Calculated results with some random noise added

approximate HSE run on sinoite (Si2N2O), O(N)-O(N) associate (remark: the host may rearrange around O_N–O_N(0)) finished: E_b (E_F = E_v + E_g/2, > 0 is attractive) = -0.76 eV
approximate HSE run on zinc-blende InP (space group F-43m, #216), Mg(In)-Be(In) associate finished: E_b (Be(In)′ + Mg(In)′ -> (Be(In)-Mg(In))′′, > 0 is attractive) = -0.14 eV
approximate HSE run on wurtzite GaN (space group P63mc), Li on Ga's site next to a vacancy of N finished: E_b (neutral pair from neutral constituents, > 0 is attractive) = 4.38 eV
approximate HSE run on alpha-Al2O3, O(i)-La(Al) associate finished: E_b (La(Al)× + O(i)× -> (La(Al)-O(i))×, > 0 is attractive) = 0.88 eV
approximate HSE run on B1 MgO, Na(Mg)-B(Mg) associate finished: E_b (B(Mg)• + Na(Mg)′ -> (B(Mg)-Na(Mg))×, > 0 is attractive) = 0.85 eV
approximate HSE run on zinc-blende GaAs (space group F-43m), Be on Ga's site next to In on Ga's site finished: E_b (neutral pair from neutral constituents, > 0 is attractive) = -0.09 eV
approximate HSE run on ferroelectric orthorhombic HfO2, H(i)-Sc(Hf) associate finished: E_b (Sc(Hf)′ + H(i)• -> (Sc(Hf)-H(i))×, > 0 is attractive) = 0.12 eV
approximate HSE run on HfZrO4 (space group Pc), Al on Zr's site next to Mg on Hf's site, an ordered alloy (remark: the host may rearrange around Al_Zr–Mg_Hf(0); Al_Zr–Mg_Hf can rearrange into a lower defect; the host may rearrange around Al_Zr(+1); the host may rearrange around Mg_Hf(+1); a lower state of Mg_Hf(+1) may be missing) finished: E_b (Fermi level at the host's own trapped hole's level, > 0 is attractive) = 0.81 eV